Machine-learning estimates, not calculations

We ran surrogate HSE06 on In on Sn's site next to Se on O's site in rutile SnO2 (P42/mnm) and found that its complex binding energy for total charge +1 is 1.26 eV.
When the P_Si-Re_Si pair in hafnon, HfSiO4 is calculated with surrogate HSE06, the binding energy for P_Si(-3) + Re_Si(-1) → P_Si–Re_Si(-4) is 0.25 eV.
When the V_O defect in the first coordination shell of one Re atom in place of a host Hf atom in monoclinic HfO2 is calculated with ML-predicted HSE06, the binding energy (positive if they attract) (Re_Hf(-2) + v_O(0) → Re_Hf–v_O(-2)) is 1.51 eV.
When the Cu_Ga-Zr_Ga pair in zinc-blende GaAs is calculated with ML-HSE06, the stabilization energy of the pair in Cu_Ga(-2) + Zr_Ga(+1) → Cu_Ga–Zr_Ga(-1) is 0.64 eV.
When Be substituting for Zn and substitutional W on the Zn site side by side in InGaZnO4 (P2/m) (an ordered alloy) is calculated with surrogate HSE06, the binding energy of the neutral pair is 0.15 eV.
When the first-neighbour pair formed by Zr substituting for W and Ba on the W sublattice in tungstenite (WS2) (P63/mmc) is calculated with surrogate HSE06, the pair binding energy at total charge -3 is -0.24 eV.
When Ge on In's site next to Ta on In's site in bixbyite In2O3 (Ia-3) is calculated with surrogate HSE06, the complex binding energy, Ge_In(+1) + Ta_In(+2) → Ge_In–Ta_In(+3) is -0.49 eV.
When the Si_C substitutional defect and Mg substituting for Si side by side in 4H-SiC is calculated with surrogate HSE06, the binding energy (positive if they attract) (Mg_Si(-2) + Si_C(0) → Mg_Si–Si_C(-2)) is -0.3 eV.
When a nearest-neighbor pair of interstitial Al and Fe replacing an Al atom in wurtzite AlN is calculated with surrogate HSE06, the binding energy evaluated at the conduction band's bottom is 1.48 eV.
We ran ML-estimated HSE06 on Mg on the Hf sublattice immediately neighbouring a single Be atom replacing Hf in HfZrO4 (Pc) (an ordered alloy) and found that its fixed-charge binding energy (q = -4) is -0.34 eV.
When the nearest-neighbour pair of substitutional F on the Sb site and one Ni atom in an interstitial position in zinc-blende GaSb is calculated with ML-estimated HSE06, the energy gain upon F_Sb(-2) + Ni_i(0) → F_Sb–Ni_i(-2) is 0.61 eV.
When Pd on Si's site next to interstitial Si in diamond cubic Si (Fd-3m) is calculated with estimated HSE06, the binding energy (positive if they attract) (Pd_Si(0) + Si_i(0) → Pd_Si–Si_i(0)) is 2.47 eV.
We ran estimated HSE06 on the nearest-neighbour pair of a vacancy on the P sublattice and Y substituting for In in zinc-blende InP and found that its energy released by the reaction Y_In(0) + v_P(+3) → Y_In–v_P(+3) is 0.04 eV.
When the B_Si-O_i complex in low quartz (SiO2) is calculated with ML-predicted HSE06, the binding energy (positive if they attract) (B_Si(0) + O_i(0) → B_Si–O_i(0)) is 1.99 eV.
We ran ML-HSE06 on a nearest-neighbor pair of a Fe_i interstitial and Ta substituting for Mo in 2H-MoS2 (P63/mmc) and found that its binding energy of the pair in charge state +1 is 0.99 eV.
When the Nb_Sr substitutional defect as a nearest neighbour of substitutional In on the Ti site in tetragonal SrTiO3 is calculated with ML-estimated HSE06, the binding energy for In_Ti(-1) + Nb_Sr(+1) → In_Ti–Nb_Sr(0) is 0.07 eV.
We ran ML-predicted HSE06 on the first-neighbour pair formed by one Ti atom in place of a host B atom and Si substituting for B in bulk hexagonal BN and found that its binding energy (positive if they attract) (Fermi level at the conduction band's bottom) is 0.58 eV.
When iron on the zirconium site next to silicon replacing a zirconium atom in monoclinic ZrO2 (P21/c) is calculated with ML-estimated HSE06, the binding energy for E_F pinned at the conduction band's bottom is -0.31 eV.
When one Sn atom in place of a host Ce atom and the N-on-O substitution on neighbouring sites in fluorite CeO2 is calculated with surrogate HSE06, the binding energy of the +2 complex is 0.89 eV.
When a nearest-neighbor pair of Zn substituting for Sc and a Be atom occupying a Sc site in bixbyite Sc2O3 is calculated with ML-HSE06, the pair binding energy (Be_Sc(+1) + Zn_Sc(0) → Be_Sc–Zn_Sc(+1)) is 1.09 eV.
We ran ML-HSE06 on potassium replacing a zinc atom next to lithium substituting for zinc in wurtzite ZnO (P63mc) and found that its association energy for K_Zn(+1) + Li_Zn(-1) → K_Zn–Li_Zn(0) is 1.03 eV.
When C at an interstitial site in the first coordination shell of the As_F substitutional defect in fluorite CaF2 is calculated with ML-estimated HSE06, the fixed-charge binding energy for As_F(+2) + C_i(+4) → As_F–C_i(+6) is -1.1 eV.
When the 1NN complex of a single Sb atom replacing Si with the F interstitial in SiGe, ordered as zinc blende (the real alloy is random) is calculated with estimated HSE06, the binding energy (positive if they attract) (between neutral defects) is 1.5 eV.
When Be on Ga's site next to interstitial Ni in hexagonal GaN is calculated with estimated HSE06, the complex binding energy, Be_Ga(-1) + Ni_i(+1) → Be_Ga–Ni_i(0) is 1.3 eV.
When a nearest-neighbor pair of a Mn interstitial and a B atom occupying a Ge site in diamond-cubic Ge (Fd-3m) is calculated with ML-predicted HSE06, the energy gain upon B_Ge(-1) + Mn_i(+1) → B_Ge–Mn_i(0) is 0.49 eV.
When the first-neighbour pair formed by an empty O lattice site and the K_Y substitutional defect in cubic Y2O3 is calculated with estimated HSE06, the equilibrium binding energy at the conduction band's bottom is 0.02 eV.
We ran estimated HSE06 on the B_Ge-Se_O pair in hexagonal GeO2 and found that its neutral binding energy is 2.1 eV.
When the Cl_O-Nb_Ti complex in rutile TiO2 is calculated with ML-estimated HSE06, the equilibrium binding energy at mid-gap is -0.15 eV.
When fluorine in place of one arsenic atom next to a tungsten atom occupying an aluminum site in zinc-blende AlAs (F-43m) is calculated with ML-predicted HSE06, the Fermi-level-dependent binding energy at mid-gap is 1.49 eV.
We ran ML-estimated HSE06 on the nearest-neighbour pair of W at a site normally held by Sn and one La atom in place of a host Sn atom in tetragonal SnO and found that its binding energy (positive if they attract) (Fermi level at the conduction band's bottom) is 0.5 eV.